Estimates, from a fitted model

# ML-estimated thermal conductivity [W m⁻¹ K⁻¹]; ML-estimated formation enthalpy [eV/atom]; ML-estimated coefficient of thermal expansion [10⁻⁶ K⁻¹]; ML-estimated volume per atom [Å³]
Si₂Zn₃Se₆ is 2.58 -0.71 11.0 23.5
ZnCuP is 2.90 -0.26 15.4 14.87
PdNiAs is 11.0 -0.37 14.6 13.57
FeSb is 5.6 -0.08 15.3 17.70
CuSbPd₂ is 27.1 -0.40 16.4 15.39
Ca₁.₉₁Zn₀.₀₉Ge is 1.31 -0.67 18.0 28.0
Ca₃.₆Sr₀.₄ErB₃O₁₀ is 2.17 -3.29 7.1 12.50
Pd₂Au is 79 -0.05 12.5 15.42
Ca₃Mg₃Mn₂Ge₃O₁₆ is 2.52 -2.59 9.5 11.34
Pnma CsGa2Pd3 is 17.4 -0.55 19.9 21.2
CoAsS₃ is 3.48 -0.35 14.8 19.11
CeBi₁₂W₄ is 1.42 0.07 13.3 27.0
P4/nmm GdSbCO₂ is 8.1 -1.92 14.3 17.21
Na15Tb3Mn2Te14 is 0.98 -1.13 22.0 31.4
CdGa₂SiAs₄ is 4.93 -0.30 6.2 23.1
Zn0.9Mg0.1Se is 5.3 -0.92 7.9 23.0
Cs₂Na₆La₄HfSe₁₂ is 0.82 -1.76 21.0 29.9
NaNdV₄O₁₂ is 2.37 -2.64 7.8 13.98
Cd₂SiSe₈W₂ is 1.35 -0.55 9.7 23.9
HgIr₂S₇Cu₂ is 2.23 -0.40 9.0 17.76
Ni₂CuTeO₆ is 5.1 -1.20 9.6 10.34
La₀.₈₅Sr₀.₁₅Zn₀.₆Sb₂ is 4.69 -0.89 14.8 28.1
LiHgI₃ is 0.369 -0.75 30.1 36.1
Cs4B10H4S19 is 1.72 -0.73 23.7 23.6
CsGa is 1.18 -0.22 31.7 40.4
ZrCuAl is 17.3 -0.48 11.5 16.65
Zn₃Cr₂O₆ is 4.33 -2.10 9.0 10.43
TaHfN₃ is 6.9 -1.47 6.1 11.25
Zn0.7Be0.3Se is 5.3 -0.90 8.4 20.9
La₃In₅O₁₂ is 4.53 -2.62 9.6 14.42
BaNi2F6 is 2.78 -2.92 16.9 13.13
K4TaPd2Br5Cl12 is 0.68 -1.32 37.0 28.8